Estimates from a network trained on simulations for real and hypothetical materials.

ML-r2SCAN gives the N_Mn + Mn_N antisite pair in trigonal MnNGe (P-3m1) (charge: 0) an energy to exchange two nearby atoms of 4.24 eV.
ML-r2SCAN gives the Zr_Si + Si_Zr antisite pair in tetragonal CaZrSi (calcium zirconium silicide) (P4/nmm) (charge: 0) an energy to exchange two nearby atoms of 3.20 eV.
ML-r2SCAN gives the Ag_Pa + Pa_Ag antisite pair in tetragonal PaNiAg4 intermetallic (P4/nmm) (charge: 0) an energy to exchange two nearby atoms of 1.34 eV.
ML-r2SCAN gives Ca and Ru on each other's sites in CaRuS3 (Pnma) (charge: 0) an energy to exchange two nearby atoms of 2.73 eV.